According to ML-r2SCAN, rhombohedral ordered Hf₀.₅Zr₁.₅ScZnN (space group R3̄m) has a minimum plasma frequency of 2.04 eV.
According to ML-r2SCAN, orthorhombic CaScNi₂Au₄ (space group Amm2) has a minimum plasma frequency of 3.47 eV.
At the ML-r2SCAN+U+rVV10 level, rhombohedral Ag₆NiBr₁₂ (space group R3̄) shows a minimum plasma frequency of 0.90 eV.
At the ML-r2SCAN level, tetragonal Cr₂CoPd₉ (space group P4/mmm) shows a minimum plasma frequency of 3.50 eV.
At the ML-r2SCAN level, orthorhombic Ca₃Mg₃₉Al₉Rh (space group Amm2) shows a minimum plasma frequency of 3.21 eV.
According to ML-r2SCAN, CaRhIrGa2 (space group P4/nmm) has a minimum plasma frequency of 2.75 eV.
According to ML-r2SCAN, orthorhombic Ti₂Pt₃Rh₃ (space group Pmmm) has a minimum plasma frequency of 4.44 eV.
At the ML-r2SCAN level, La6ZrN12 (space group R-3) shows a minimum plasma frequency of 1.20 eV.